ML estimates for possibly hypothetical materials (not simulated directly).

Task: estimate the ML-r²SCAN+rVV10 result for a-GeSiTeSe (atomic ratio Ge:Si:Te:Se = 8:5:32:55) (remark: a learned potential made the glass).
Answer: formation energy -0.04 eV/atom

Q: What does ML-r²SCAN+rVV10 with HSE06 band edges give for Pm-3m VTc(100)/R-3 La₄Ti₃O₁₂(01-12) (remark: this method failed a lab check)?
A: The electron barrier is 0.80 eV.

Task: estimate the ML-r2SCAN meta-GGA result for PmZrO3 (Pnma).
Answer: shear modulus 72 GPa

Q: What does ML-r²SCAN+rVV10 with HSE06 band edges give for Pm-3m PrHg(100)/Ia-3 Y₂O₃(110) (remark: this method failed a lab check; 4f levels left out)?
A: The electron barrier is 0.81 eV.

Task: estimate the ML-r2SCAN meta-GGA result for a neutral V_Zr center in ordered Hf₀.₅Zr₀.₅O₂ (Cmmm) (Zr-rich).
Answer: formation energy 16.49 eV

Q: What does ML-DFT (PBEsol) give for the (110) face of V₄NiC₄ (I4/m)?
A: The surface energy is 2.18 J/m².

Q: What does ML-r²SCAN+rVV10 give for the As₂GaO₅(OH) bilayer (remark: this method failed a lab check)?
A: The work of separation is 0.286 J/m².

Task: estimate the ML-HSE06 hybrid DFT result for a-Al–La–O–N (22 at.% Al, 21.1 at.% La, 41.6 at.% O and 15.4 at.% N) (remark: a learned potential made the glass).
Answer: predicted gap with tail states 3.71 eV

Q: What does ML-r2SCAN meta-GGA give for the (100) face of Nd₂Ti₂O₇ (Fd-3m) (from the bulk band edges) (remark: 4f levels left out)?
A: The ionization energy is 6.14 eV.

Task: estimate the ML-r²SCAN+rVV10 result for the (10-11) face of Mg₂TeBr₂ (R-3m).
Answer: ionization energy 5.70 eV

Task: estimate the ML-r²SCAN+rVV10 result for SrErMg₂CuSeS₄ (Cmcm).
Answer: electron effective mass 0.61 electron masses

Task: estimate the ML-r2SCAN meta-GGA result for a dilute Ga impurity in Co (Pm-3n).
Answer: heat of solution from its element -0.48 eV

Q: What does ML-r²SCAN+rVV10 give for the (102) face of AgCuMgSiTe₄ (I-4)?
A: The surface energy is 0.49 J/m².

Task: estimate the ML-r²SCAN+U result for BaCaCr(PO₄)₂ (P-1) (remark: without LO-TO splitting).
Answer: highest zone-center phonon 1140 cm⁻¹

Task: estimate the ML-r2SCAN meta-GGA result for a-AsTeSe (atomic ratio As:Te:Se = 29:38:33) (remark: a learned potential made the glass).
Answer: static dielectric constant 19.6

Q: What does ML-r2SCAN meta-GGA give for a dilute Rh solute in W (Im-3m)?
A: The heat of solution from its element is 0.97 eV.